Formula & Space group & Case & Theory & Remark & Result \\
\hline
Li$_2$SrZrO$_4$ & No. 15 & calculated at 300 K & ML-r²SCAN & - & lattice thermal conductivity κ$_l$ in the absence of isotopic disorder 3.22 W m⁻¹ K⁻¹ \\
Pd$_3$S(001)/Sc$_4$C$_3$(110) interface & - & - & ML-r2SCAN+rVV10 with HSE06 band edges & this method failed a lab check & Schottky barrier to the conduction band 1.00 eV \\
Pd$_3$SbTe & No. 26 & - & ML-r²SCAN & - & K$_0$ 108 GPa \\
Ba$_5$Sr$_2$Hg$_2$Sb$_4$Se$_{15}$ & No. 2 & - & ML-HSE & - & predicted E$_g$ 1.89 eV \\